| Crystal | Space group | Functional | mh* [m₀] |
|---|---|---|---|
| Cs2PtBr4Cl2 | C2/m | ML-r2SCAN+rVV10 | 2.0 |